Estimated by a model fitted to DFT

ML-estimated hybrid DFT (HSE06) predicts that the complex formed by a Cl interstitial and Te incorporated on the F sublattice in CaF₂ (Fm3̄m, No. 225) has a binding energy E_b (n-type limit, E_F = E_c, isolated defects minus complex) of 0.35 eV.